Estimated by a model fitted to DFT

[surrogate r2SCAN+rVV10] Pm-3m ScF3 (100) on an I4mm Pb2ZrTiO6 (110) [perovskite (100)] substrate: work of separation = 0.8 J/m²
[surrogate r2SCAN+rVV10] film of CuAu (101) on Ga-terminated Ti2GaC (0001) (211 MAX structure) (remark: this method has passed no lab check, and failed one on pairs that react): work of separation = 2.6 J/m²
[surrogate r2SCAN+rVV10] P4/mmm MnIr (110) on a P63/mmc V2AlC (10-10) substrate: work of separation = 3.2 J/m²
[surrogate r2SCAN+rVV10] P-3m1 HfSe2 (0001) on an I4/mmm Ca4P2O (101) substrate: work of separation = 0.6 J/m²
[surrogate r2SCAN+rVV10] I4/mcm W5Si3(110) on Pnma SnS(100) (remark: this method failed a lab check: work of separation): work of separation = 1.5 J/m²
[surrogate r2SCAN+rVV10] Pm-3m SrMg (100) on an I4/mcm Zr2Ni (101) substrate: work of separation = 2.2 J/m²
[surrogate r2SCAN+rVV10] P6/mmm TaB2 (10-11) on an Imma BaAg2 (011) substrate: work of separation = 1.5 J/m²
[surrogate r2SCAN+rVV10] Fddd TiSi2 (111) on a P-3m1 BaMg2P2 (0001) substrate (remark: this method failed a lab check: work of separation): work of separation = 1.1 J/m²